Surrogate-model predictions for known or invented materials

β-Al1.25Ga0.75O3/β-Al0.75In0.25GaO3 on β-Ga2O3(001) | an ML model of a dielectric-dependent hybrid + SOC (remark: this method failed a lab check) | hole barrier from the first layer into the second: -0.2 eV
Zn3Be2GeON4 (space group P3m1) | ML-r²SCAN | estimated band gap: 1.0 eV
a-(Al2O3)0.67(B2O3)0.165(MgO)0.165 | ML-r²SCAN (remark: a learned potential made the glass) | static dielectric constant: 8
orthorhombic GeO2 (germania) (space group Pbcn), (001) facet, from the bulk band edges | ML-r²SCAN | ionization potential: 8.5 eV